Estimates, from a fitted model

# ML-estimated formation enthalpy [eV/atom]; ML-estimated incompressibility [GPa]
YRu2 is -0.26, 170
Ge2.6Bi3Si0.4O10.5 is -1.7, 69
Eu3O19Pr2W3Zr2 is -3.2, 120
Cl4Eu2H3Na is -1.7, 29
NiPb6Sc2 is -0.33, 61
Fe2PHO5 is -1.9, 90
GdIr is -0.70, 120
Mg2MnNi (Pm-3m) is -0.09, 66
AgF3Rb2 is -2.2, 34
P4H6C3O3 is -0.40, 10
Cr1.38In0.62O3 is -2.2, 210
H6Li2Si is -0.15, 25
IO4Tl (Pnma) is -0.51, 32
Co10LaMo2 is -0.04, 160
NdP5 is -0.66, 54
NiO10Si2Sr2W is -2.8, 110
FeTi3 (Pm-3n) is -0.14, 130
HfTi2O6 is -3.4, 180
Ag2CdGeSe4 is -0.35, 49
Cl6Cs2LuRb is -2.5, 18
Pt2Sb is -0.36, 180
Li16.38Sc0.04Si4 is -0.24, 28
Bi3Ca is -0.47, 44
CoS4W is -0.56, 44
Nd2O7Os2 (Fd-3m) is -2.4, 180
ClFeO3 is -0.60, 36
GeZn2 (Fm-3m) is -0.04, 72
S13Sr is -0.31, 12
Al17Tb2 is -0.23, 79
B13Sc is -0.27, 220
SrFeCu2Se4 (I-42m) is -0.77, 47
Cd1.4Ag2.6 is -0.06, 90